At the ML-DFT (r2SCAN) level, Sc5ZrIn4 (Pmmm) shows a reflectance (450 nm) of 49.1 %.

According to ML-DFT (r2SCAN), Mg₃Pd₂Sn₂ (#12) has a reflectance (450 nm) of 59.1 %.

At the ML-DFT (r2SCAN) level, Cu₂SnSiAs₄ (#82) shows a reflectance (450 nm) of 33.5 %.

At the ML-DFT (r2SCAN) level, Ga₂Pt₅B₂ (#2) shows a reflectance (450 nm) of 49.6 %.

According to ML-r2SCAN+rVV10, MgSnBi₂ (#225) has a reflectance (450 nm) of 73.7 %.

According to ML-DFT (r2SCAN), Sr2ZnInPt4O2 (P4/mbm) has a reflectance (450 nm) of 45.8 %.

At the ML-DFT (r2SCAN) level, LaPd₂SnAs (#129) shows a reflectance (450 nm) of 41.5 %.

According to ML-DFT (r2SCAN), Nb5VMo6 (Immm) has a reflectance (450 nm) of 56.8 %.